Estimated by a model fitted to DFT

Pm-3m VTc(110) on P-3m1 PdTe2(0001) | ML-predicted r²SCAN+rVV10 | separation work: 2.44 J m-2
CoGe2 (201) on top of TlCl (100) | ML-predicted r²SCAN+rVV10 (remark: this method failed a lab check: work of separation) | separation work: 0.39 J m-2
Pm-3m ScPt3(110) on P21/c LaTaO4(100) | ML-predicted r²SCAN+rVV10 (remark: this method failed a lab check: work of separation) | separation work: 1.87 J m-2
Ga(010) on Sn-ended Zr2SnC(0001) (211 MAX structure) | ML-predicted r²SCAN+rVV10 (remark: this method has passed no lab check, and failed one on pairs that react) | ideal work of separation (W_sep): 1.85 J m-2
MoP (0001) on top of TiRu (110) | ML-predicted r²SCAN+rVV10 | separation work: 5.04 J m-2
RbYS2 (0001) on top of Na2O (111) | ML-predicted r²SCAN+rVV10 | separation work: 0.27 J m-2
VB2 (10-11) on top of BaCu2Se2 (001) | ML-predicted r²SCAN+rVV10 (remark: this method failed a lab check: work of separation) | separation work: 1.78 J m-2
CrB4 (101) on top of LuIr2 (110) | ML-predicted r²SCAN+rVV10 | separation work: 3.87 J m-2
LaSe (100) on top of RuTe2 (100) | ML-predicted r²SCAN+rVV10 (remark: this method failed a lab check: work of separation) | separation work: 1.25 J m-2
YRh2 (110) on top of RbI (100) | ML-predicted r²SCAN+rVV10 (remark: this method failed a lab check: work of separation) | separation work: 0.7 J m-2
Cmcm CaTi2O4(001) on Im-3m Nb(100) | ML-predicted r²SCAN+rVV10 | separation work: 2.47 J m-2
HfSe2 (0001) on top of TlInSe2 (110) | ML-predicted r²SCAN+rVV10 | separation work: 0.24 J m-2